| Formula | Symmetry | System | Functional | Formation energy of a close antisite pair [eV] |
|---|---|---|---|---|
| rhombohedral Ga$_2$Ti$_8$Hf$_3$Ge$_3$ | R$\bar{3}$m, #166 | single Ga ↔ Ge site swap, charge: 0 | ML-r²SCAN | 0.10 |
| Heusler AlTiFe$_2$ | - | single Al ↔ Ti site swap, charge: 0 | ML-r²SCAN | 0.28 |
| La3Lu2InPb4O13 | P3m1 | In and La on each other's sites, charge: 0 | ML-r²SCAN | 0.89 |
| rhombohedral Hg$_3$P$_2$Se$_8$ | R3, #146 | single P ↔ Se site swap, charge: 0 | ML-r²SCAN | 2.43 |
| orthorhombic Bi$_2$Ra$_2$O$_7$ | Imma, #74 | single Ra ↔ Bi site swap, charge: 0 | ML-r²SCAN | 3.89 |
| cubic GaRh | Pm$\bar{3}$m, #221 | single Ga ↔ Rh site swap, charge: 0 | ML-r²SCAN | 2.98 |
| triclinic V$_3$BiLa$_2$O$_{12}$ | P$\bar{1}$, #2 | single V ↔ Bi site swap, charge: 0 | ML-r²SCAN | 2.75 |
| monoclinic Zr$_3$LiN$_4$ | P2$_1$/m, #11 | single Zr ↔ Li site swap, charge: 0 | ML-r²SCAN | 0.60 |
| cubic AlTiRh$_2$ | Fm$\bar{3}$m, #225 | single Al ↔ Ti site swap, charge: 0 | ML-r²SCAN | 0.53 |
| cubic Cr$_2$Hf$_4$N | Fd$\bar{3}$m, #227 | single Cr ↔ Hf site swap, charge: 0 | ML-r²SCAN | 1.76 |
| cubic TaCa$_6$O$_8$ | Fm$\bar{3}$m, #225 | single Ca ↔ Ta site swap, charge: 0 | ML-r²SCAN | 2.39 |
| hexagonal Co$_2$CaP$_2$ | P6/mmm, #191 | single Ca ↔ Co site swap, charge: 0 | ML-r²SCAN | 5.02 |